All results below come from a machine-learned surrogate that estimates what the named method would give; none is a calculation or measurement. Some random noise has been added.

The value we adopt for the ML-estimated r2SCAN+rVV10 work of separation after relaxation of a film of CuPd(110) on rutile-type MgF2(101) with S at a coverage of 0.19 ML at the interface (remark: this method failed a lab check: a work of adhesion's change between two substrates) is 0.5 J/m2.
According to ML-estimated HSE06, the binding energy (separated minus paired, all defects neutral) for a vacancy left by a missing S atom paired with Li on the W sublattice at nearest-neighbour distance in WS2 (P63/mmc) equals 1.1 eV.
With exchange and correlation described by ML-estimated r2SCAN, the interfacial segregation energy (energy at the preferred interface site, taking the semiconductor interior as zero) for the WN (WC type)/Si(110) heterointerface hosting the Li_i defect (remark: an idealized interface) is -1.58 eV.
Within the ML-estimated HSE06 approximation, the pairing energy (isolated neutral defects minus neutral pair, positive if bound) for a vacant O site as a nearest neighbour of Cr on the N sublattice in orthorhombic Si2N2O takes the value 2.9 eV.
Our ML-estimated r2SCAN+rVV10 estimate of the work of separation for the interface between Ni(111) and RuO2(100) (rutile structure) containing Cl at an areal density of 7.2 nm^-2 (remark: this method has passed no lab check, and failed one on pairs that react) is 0.3 J/m².
The entry for B on the Ge sublattice in the first coordination shell of one C atom in an interstitial position in germanium records the ML-estimated HSE06 neutral-pair binding energy (positive when the pair is more stable than its separate neutral parts) as 2.14 eV.
The value we adopt for the ML-estimated r2SCAN+rVV10 film-substrate work of separation (including relaxation, with the impurity remaining on the surface where it is more stable) of Ta-ended tungsten carbide-type TaN(0001) covered first with Cl at 1.33 monolayer coverage and then with K(110) (remark: this method has passed no lab check, and failed one on pairs that react) is 0.9 J/m².
When Cu3Au(111) on tetragonal zirconia-type ZrO2(101) with 10.3 atoms/nm² of B where the two meet (remark: this method failed a lab check: a work of adhesion's change between two substrates) is treated with ML-estimated r2SCAN+rVV10, the interfacial work of separation is 1.5 J/m².
ML-estimated r2SCAN film-substrate work of separation (including relaxation, with the impurity remaining on the surface where it is more stable) for a film of Mo(110) on NbC(001) (rock salt structure) with a sheet density of 1.2e15 C atoms per cm² at the interface (remark: not checked against measurements): 1.3 J/m2.
Question: For the NiSb/Si(001) heterointerface hosting the Na interstitial (remark: an idealized interface), what is the dopant segregation energy (positive if the dopant prefers the semiconductor interior to every interface site) in ML-estimated r2SCAN? Answer: -2.02 eV.
